Surrogate-model predictions

Pt on Si's site next to interstitial F in 4H-SiC in P63mc was studied in estimated HSE06, where its complex binding energy for Pt_Si⁻² + F_i⁻¹ -> (Pt_Si-F_i)⁻³ (energy cost of separating the pair) equals -0.27 eV.